1. film of crystalline Lu on amorphous HfO₂, with 7 interfacial O atoms per nm²: ML-r2SCAN (remark: a learned potential made the glass) unrelaxed interfacial separation energy per unit area 4.3 J/m2
2. film of Au₃Ni on amorphous ZrO₂: ML-r2SCAN (remark: a learned potential made the glass) unrelaxed interfacial separation energy per unit area 0.8 J/m2